Estimated by a model fitted to DFT

At the ML-estimated HSE06 level, C on O's site next to interstitial O in alpha-Al2O3 (remark: shallow levels aren't counted) shows a +1/0 thermodynamic level (from VBM) of 3.27 eV. At the ML-HSE06 level, the nearest-neighbour pair of C at a site normally held by N and the Si-on-N substitution in wurtzite GaN shows a binding energy with pair and constituents neutral of 1.65 eV. At the ML-predicted HSE06 level, an extra Cu atom between lattice sites with an extra H atom between lattice sites as its nearest neighbour in HfO2 in Pca21 shows a binding energy (positive if they attract) (between neutral defects) of 3.14 eV. According to ML-estimated r2SCAN, P in interstitial configuration, q = -1 in 3C-SiC has an activation energy for migration of 1.59 eV. At the surrogate HSE06 level, the W_Ga substitutional defect as a nearest neighbour of F at a site normally held by O in β-Ga2O3 shows a binding energy with the Fermi level at the conduction band's bottom of 0.08 eV. At the ML-estimated HSE06 level, zinc substituting for indium beside sodium replacing an indium atom in bixbyite In2O3 (remark: shallow levels aren't counted) shows a depth of the -1/-2 level below the CBM of 0.93 eV. According to estimated HSE06, Ag at a site normally held by Hf in the first coordination shell of Zn on the Zr sublattice in HfZrO4 in Pc (an ordered alloy) (remark: shallow levels aren't counted) has a position of the -3/-4 level above the VBM of 1.99 eV. At the estimated HSE06 level, the Cu_Zr substitutional defect immediately neighbouring one Al atom in place of a host Zr atom in monoclinic ZrO2 in P21/c shows a charge-conserving binding energy for Al_Zr(-1) + Cu_Zr(-3) → Al_Zr–Cu_Zr(-4) of -0.03 eV. At the ML-estimated HSE06 level, the nearest-neighbour pair of one Zr atom in place of a host Al atom and Si occupying one N site in wurtzite AlN in P63mc (remark: shallow levels aren't counted) shows a ε(+2/+1) − E_V of 1.55 eV. At the surrogate HSE06 level, Sb on interstitial sites in charge state +1 in β-Si3N4 shows a migration barrier of 0.1 eV. According to ML-predicted HSE06, a nearest-neighbor pair of In at a B site and Hf at a B site in c-BN has an energy gain upon Hf_B(+1) + In_B(0) → Hf_B–In_B(+1) of -0.01 eV. According to surrogate HSE06, Li on the Cd site beside Cl in place of one Te atom in zinc-blende CdTe has a binding energy (positive if they attract) (between neutral defects) of 2.17 eV. At the ML-predicted HSE06 level, a complex of a sulfur atom occupying an oxygen site and an iron atom at an interstitial site in α-quartz SiO2 shows an energy released by the reaction S_O(0) + Fe_i(+1) → S_O–Fe_i(+1) of 0.21 eV. According to ML-estimated HSE06, one Lu atom in place of a host Si atom and B at a site normally held by Si on neighbouring sites in diamond cubic Si in Fd-3m has a binding energy of the pair in charge state -1 of 0.57 eV. At the ML-r2SCAN level, interstitially diffusing Hf in the +4 charge state in Si2N2O in Cmc21 (orthorhombic) shows a migration barrier of 1.55 eV. At the ML-predicted r2SCAN level, W migration by the interstitial mechanism in Y2O3 in Ia-3 (bixbyite, charge +3) shows a hopping barrier for long-range diffusion of 2.16 eV.